## MgPd5Te in P4/mmm, tetragonal, (112) face
ML-RPBE results
adsorption energy of H by RPBE: -0.53 eV

## Cs3Tl2Sn5F15 in P-1, triclinic
ML-r2SCAN meta-GGA results
shear modulus: 6.8 GPa

## Al0.5625Ga0.4375N/In0.0625Al0.8125Ga0.125N on GaN(0001)
ML-HSE06 + SOC results
remark: this method failed a lab check
electron barrier from the first layer into the second: 0.12 eV

## Ca12PtNb7O32 in P1, triclinic
ML-r2SCAN meta-GGA results
bulk modulus: 121 GPa